Calculated results with some random noise added

[approximate hybrid DFT (HSE06)] cadmium telluride (CdTe), substitutional indium on the cadmium site paired with a cadmium vacancy: association energy for In_Cd[+] + V_Cd[2-] ⇌ (In_Cd-V_Cd)[-] (> 0 is attractive) = 0.35 eV
[approximate hybrid DFT (HSE06)] zinc-blende GaSb in F-43m, Zn on Ga's site next to a vacancy of Sb (remark: v_Sb can rearrange into a lower defect): association energy for Zn_Ga[-] + V_Sb[+] + 2 h⁺ ⇌ (Zn_Ga-V_Sb)[2+] (> 0 is attractive) = 0.73 eV